Machine-learning estimates, not calculations

| crystal | theory | remark | work of separation [J/m²] |
|---|---|---|---|
| ScTe(10-10) grown on BaAl2Te4(100) | ML-predicted r²SCAN+rVV10 | this method failed a lab check: work of separation | 0.4 |
| SrSn2As2(0001) grown on Ti5Si3(0001) | ML-predicted r²SCAN+rVV10 | - | 2.04 |